Machine-learning estimates, not calculations

## Al2O3, diffusing P interstitials in charge state +3, θ-phase
ML-predicted r2SCAN results
long-range migration barrier: 1.66 eV